{"compound": "bilayer NbS2Br2", "method": "ML-r²SCAN+rVV10", "remark": "this method failed a lab check", "work of separation [J/m²]": 0.224}